Rough figures, taken from calculations and perturbed at random

WC-type TaN, H atom at an interstitial site
functional: approximate r2SCAN
energy barrier for diffusion (excluding formation) (along [0 0 1]): 2.02 eV

AlN, interstitial Si atoms [0], wurtzite
functional: approximate r2SCAN
activation energy for migration (within the (0 0 1) plane): 0.76 eV

hexagonal La2O3, nearest-neighbour pair of Zr substituting for La and Y substituting for La
functional: approximate HSE06
thermodynamic charge transition level (+1/-1) from the valence band: 4.75 eV

rock-salt TiC, vacancy-mediated Pd_Ti (V_Ti partner)
functional: approximate r2SCAN
remark: The search reached its limit of time before it had tried every likely hop, so a lower path is likelier than usual; The C atoms round a vacancy of Ti can bond to each other in many ways, of which a search meets only some
migration barrier (in all three dimensions): 6.35 eV

wurtzite GaN (P63mc), nearest-neighbour configuration of Ge at a site normally held by Ga and a vacancy left by a missing N atom
functional: approximate HSE06
binding energy of the pair in charge state +2: -0.75 eV

m-ZrO2, complex of a C atom occupying an O site and substitutional Ca on the Zr sublattice
functional: approximate HSE06
-1/-2 level relative to the VBM: 3.63 eV

2H-WSe2, complex of a vacant Se site and Cl at a site normally held by Se at nearest-neighbour separation
functional: approximate HSE06
charge transition level (0/-1) below the conduction band minimum: 0.47 eV

α-Al2O3 (R-3c), O vacancy
functional: approximate HSE06
(0/-2) level measured from the valence band maximum: 7.73 eV

zinc-blende ZnSe, Li at a Zn site next to a H_i interstitial
functional: approximate HSE06
neutral complex dissociation energy: 2.84 eV

silicon, P on the Si site next to S in place of one Si atom
functional: approximate HSE06
binding energy with pair and constituents neutral: 1.42 eV

HfZrO4 (Pc), N substituting for O next to Y replacing a Hf atom, an ordered alloy
functional: approximate HSE06
remark: N_O–Y_Hf(+1) is lower with its parts further apart
+1/0 thermodynamic level (from VBM): 1.51 eV

SiGe, ordered as zinc blende (the real alloy is random), F in interstitial configuration carrying total charge +1
functional: approximate HSE06
remark: At the lowest form or the saddle a carrier is only weakly bound, and spreads over much of the supercell
activation energy for migration (in all three dimensions): 1.46 eV

zinc-blende AlAs, interstitial Ni atoms in charge state 0
functional: approximate HSE06
migration barrier (in all three dimensions): 0.69 eV

GaP, mobile interstitial Be, q = +2, zinc-blende
functional: approximate r2SCAN
activation energy for migration (in all three dimensions): 0.93 eV

Si2N2O (Cmc21), O vacancy
functional: approximate HSE06
(+2/0) level measured from the valence band maximum: 1.04 eV

hafnon (HfSiO4), Ti_Hf-V_Si pair
functional: approximate HSE06
remark: Ti_Hf–v_Si(-4) may not be converged; the host may rearrange around Ti_Hf–v_Si(-5); Ti_Hf–v_Si(-5) may not be converged; Ti_Hf–v_Si can rearrange into a lower defect
-4/-5 charge-state transition energy above the VBM: 5.96 eV

4H-SiC, Mg on the Si site paired with a vacancy on the Si site
functional: approximate HSE06
remark: Mg_Si–v_Si(-3) can rearrange into a lower defect; Mg_Si–v_Si(-4) may not be converged; Mg_Si–v_Si can rearrange into a lower defect
transition level above valence band (-3/-4): 3.02 eV

Ga2O3 (C2/m), Hf migration by the vacancy mechanism, β-phase, on Ga's site, paired with a vacancy of Ga, charge -2
functional: approximate r2SCAN
remark: r2SCAN's barrier changed by -0.35 eV from the smaller supercell to the larger, so it may not be converged in the cell's size
migration barrier (along [0 1 0]): 2.22 eV

alpha-quartz SiO2 (P3221), Hf on Si's site next to interstitial Li
functional: approximate HSE06
remark: the host may rearrange around Hf_Si–Li_i(-1); the host may rearrange around Li_i(-1)
binding energy (positive if they attract) (Hf_Si(0) + Li_i(-1) → Hf_Si–Li_i(-1)): 0.94 eV

C (Fd-3m), B on the C sublattice directly beside Mg at a site normally held by C
functional: approximate HSE06
transition level for +1/0 relative to the VBM: 1.69 eV

cubic BN, 0 state of interstitial Si atoms
functional: approximate HSE06
remark: At the highest saddle the closed shell isn't the lowest electronic state
migration barrier (in all three dimensions): 6.4 eV

cubic Sc2O3 (Ia-3), Al_Sc substitutional defect paired with the V_Sc defect at nearest-neighbour distance
functional: approximate HSE06
binding energy (positive if they attract) (Al_Sc(0) + v_Sc(0) → Al_Sc–v_Sc(0)): 0.63 eV

bixbyite In2O3 (Ia-3), Ga_In-Ga_In pair
functional: approximate HSE06
binding energy (positive if they attract) (Ga_In(0) + Ga_In(0) → Ga_In–Ga_In(0)): -0.08 eV

rhombohedral LaAlO3, Mg_Al-V_Al pair
functional: approximate HSE06
energy of the -2/-4 transition above the valence band top: 1.41 eV